Neural-network predictions for materials that may not exist.

With ML-DFT (r2SCAN), we obtain for AuHf₂Ni (P4/nmm, #129) a ΔEf of -0.45 eV/atom.
With ML-DFT (r2SCAN), we obtain for ordered K₀.₅Na₀.₅Au₂ (F4̄3m, #216) a predicted band gap Eg of 0.00 eV.
With ML-DFT (r2SCAN), we obtain for a neutral S vacancy (VS) in AgAl₂RbS₄ (I4̄2m, #121) (in the sulfur-rich limit) an E_f of 2.98 eV.
With ML-r2SCAN+rVV10 with HSE06 band edges, we obtain for I4/mcm CoSn2(100) on Pnma MoO3(100) (remark: this method failed a lab check) an Ec − EF at the interface of 0.30 eV.
With ML-r2SCAN+rVV10, we obtain for amorphous silicon yttrium lanthanum oxynitride (Y/(Si+Y+La) = 0.18, La/(Si+Y+La) = 0.13, N/(N+O) = 0.32) (remark: a learned potential made the glass) an energy of formation of -2.60 eV/atom.
Calculations on CdNpO3 (Pm-3m) with ML-hybrid DFT (HSE06) yield an ion-clamped dielectric constant of 4.63.
With ML-HSE06 + SOC, we obtain for the Ga₀.₆₈₇₅Al₀.₃₁₂₅As–MgS heterointerface on GaAs(001) (remark: this method failed a lab check) a band offset CBM(MgS) − CBM(Al₀.₃₁₂₅Ga₀.₆₈₇₅As) of 0.21 eV.
Calculations on Al₃C₃Co₄Mo₂ (C2/c, #15) with ML-DFT (r2SCAN) yield a bare plasma frequency ωpl of 2.08 eV.